Surrogate-model predictions

ferroelectric orthorhombic hafnia, Na at an interstitial site neighboring Mo replacing Hf by estimated DFT-HSE06 => binding energy E_b (Mo_Hf^2- + Na_i^+ → (Mo_Hf–Na_i)^-, isolated defects minus complex) 0.8 eV